Machine-learning estimates, not calculations

surrogate r2SCAN+rVV10 gives the hexagonal Ru7B3(10-10)/tetragonal FePd(101) interface a work of separation of 4.03 J/m².
surrogate r2SCAN+rVV10 predicts that the chalcopyrite CuInTe2(001)/layered antiperovskite Na4OI2(001) interface has a work of separation of 0.19 J/m².
surrogate r2SCAN+rVV10 gives the tetragonal Cr5B3(112)/trigonal Ag2F(01-11) interface a work of separation of 3.01 J/m².
surrogate r2SCAN+rVV10 gives the hexagonal Y5Ge3(10-10)/orthorhombic SrZnO2(001) interface (remark: this method failed a lab check: work of separation) a work of separation of 2 J/m².
surrogate r2SCAN+rVV10 predicts that the hexagonal Sm(0001)/orthorhombic PtGe(001) interface has a work of separation of 3.24 J/m².
surrogate r2SCAN+rVV10 predicts that the GaN(11−20) (wurtzite type)–Cr(110) interface (remark: this method failed its lab check) has a work of separation of 2.93 J/m².
surrogate r2SCAN+rVV10 gives the tetragonal Sn(101)/hcp Tl(10-11) interface a work of separation of 0.96 J/m².
surrogate r2SCAN+rVV10 gives the hexagonal LaGa2(0001)/SiO2(101) [I-42d] interface (remark: this method failed a lab check: work of separation) a work of separation of 2.88 J/m².
surrogate r2SCAN+rVV10 predicts that R-3m PtCoO2(0001) on Pm-3n V3Ge(100) has a work of separation of 6.08 J/m².
surrogate r2SCAN+rVV10 gives the fluorite-type PtIn2(111)/delafossite PtCoO2(0001) interface a work of separation of 3.68 J/m².
surrogate r2SCAN+rVV10 gives Fm-3m Li3Sb(100) on P21/c Ba3P14(010) a work of separation of 0.55 J/m².
surrogate r2SCAN+rVV10 gives the hexagonal PtSb(10-10)/pyrite-type CuS2(110) interface a work of separation of 0.81 J/m².
surrogate r2SCAN+rVV10 gives Pm-3m FeNi3(110) on P63/mmc Ru(10-11) a work of separation of 5.13 J/m².
surrogate r2SCAN+rVV10 gives Fd-3m LuIr2(100) on R-3c LaCuO3(10-14) a work of separation of 3.78 J/m².
surrogate r2SCAN+rVV10 gives the cubic ZnS(110)/trigonal MgCl2(0001) interface a work of separation of 0.16 J/m².
surrogate r2SCAN+rVV10 predicts that the rhombohedral PdCoO2(01-12)/cubic YPt3(100) interface has a work of separation of 2.56 J/m².